Estimates, from a fitted model

# ML-estimated energy gap [eV]; ML-estimated formation enthalpy per atom [eV/atom]; ML-estimated compression modulus [GPa]
F-43m Mg0.8Cd0.2Te is 2.82 -0.94 39.0
AgBi(ZrS3)2 is 1.32 -1.14 56
R-3m Ag2AuF5 is 2.37 -1.11 43.4
Cr0.8V0.2Cl3 is 2.05 -1.42 18.1
P0.7V0.3O2 is 2.97 -2.46 43.4
HgGa4As3.8P0.2Se is 1.03 -0.38 69
Mn0.1Al0.9N is 5.06 -1.56 199
Pnma ScSe3Bi is 0.67 -1.07 42.8
CeGaS3 is 1.98 -1.71 64
LaC6N9 is 4.60 0.01 35.7
NaNdSe2 is 2.84 -1.90 38.6
Si0.9Sn0.1Sb is 0.94 0.01 41.7
GaI is 2.50 -0.43 19.9
Eu2NbMnO8 is 2.89 -2.97 148
Cmcm LaTe2AgCuS is 0.70 -0.95 52
Y1.9Yb0.1Ga0.33SbS5 is 1.70 -1.57 56
P21/m Cr0.8In0.2S2 is 0.97 -0.72 59
La3Yb3Te2Se15 is 0.96 -1.40 50
Hf3Zn6SiO14 is 4.71 -2.74 154
Gd3Fe6Cu9S11 is 0.85 -0.76 86
Ba4Sb3S5.6O2.4Cl is 2.36 -1.79 32.5
Fm-3m N2H8Ir0.9Fe0.1Br6 is 1.96 -0.51 15.8
Ge0.97Si0.03O2 is 4.91 -1.98 73
SrCu2SnSe4 is 1.59 -0.82 42.8
KInSiCl4O14 is 6.18 -0.68 19.5
GaRhSe is 1.02 -0.66 110
Sr0.9Fe0.1O is 3.14 -2.88 99
Na0.8Ag0.2LiZnS2 is 3.15 -1.16 45.2
Pb0.57Sn0.43S is 1.03 -0.52 40.3
BaGaBO4 is 5.17 -2.83 80
P21/c ScVH4Se6 is 1.16 -0.61 18.4
P2/c ZnW0.93Cr0.07O4 is 3.48 -2.10 164